Surrogate-model predictions

Q: What does surrogate r2SCAN+rVV10 give for the I4/mmm KAgO (110)/P2$_1$ Te$_2$O$_5$ (001) interface?
A: The separation work is 0.44 J/m2.